Learned estimates of DFT results for materials that may not exist:

ML-r2SCAN gives C8H4N8 [P21] a low-frequency dielectric constant of 3.71. ML-r2SCAN+U, with HSE06's ε∞ gives YNi2ScO7 [Imma] a low-frequency dielectric constant of 22.1. ML-r2SCAN predicts that triclinic KRb₃AcLa₃S₈ [No. 1] has a low-frequency dielectric constant of 12.5. ML-r2SCAN and HSE06 predicts that rhombohedral YMg₂Cr₃S₈ [No. 166] has a low-frequency dielectric constant of 10.3. ML-r2SCAN predicts that triclinic ordered Rb₀.₂₅Na₂.₇₅CoBr₆ [No. 1] has a low-frequency dielectric constant of 7.8. ML-r2SCAN+U, with HSE06's ε∞ gives rhombohedral CaBiFeTiO₆ [No. 146] a low-frequency dielectric constant of 41.7. ML-r2SCAN+U, with HSE06's ε∞ gives triclinic YMnO₂(BO₃) [No. 2] a low-frequency dielectric constant of 14.2. ML-r2SCAN and PBEsol+U gives monoclinic Ga₄NbO₈ [No. 12] a low-frequency dielectric constant of 15.8. ML-r2SCAN and HSE06 gives monoclinic BaNb(SN₄)₂ [No. 12] a low-frequency dielectric constant of 11.7. ML-r2SCAN gives monoclinic Ca₂VN₃ [No. 15] a low-frequency dielectric constant of 19.0. ML-r2SCAN gives triclinic K₃GeO₂(CS)₄ [No. 2] a low-frequency dielectric constant of 5.99. ML-r2SCAN and HSE06 predicts that monoclinic Sm₃NbO₇ [No. 14] has a low-frequency dielectric constant of 32.4. ML-r2SCAN+U and HSE06 predicts that orthorhombic CaGeSi₄O₁₁ [No. 33] has a low-frequency dielectric constant of 5.38. ML-r2SCAN predicts that orthorhombic La₄Be₄As₃NO₄ [No. 29] has a low-frequency dielectric constant of 21.9. ML-r2SCAN predicts that monoclinic MgFe₂O₄ [No. 13] has a low-frequency dielectric constant of 15.6. ML-PBEsol+U gives rhombohedral Sr₃O₂F₂ [No. 166] a low-frequency dielectric constant of 10.6.